Predictions of a model fitted to DFT (not calculations):

Calculations on antisite selenium on the germanium sublattice (SeGe) in Ba2GeSe4 (space group P2_1/m, no. 11) with ML-r2SCAN+rVV10 with HSE06 band edges (remark: further charges may be stable) yield an E(+/0) - E_VBM of 0.61 eV.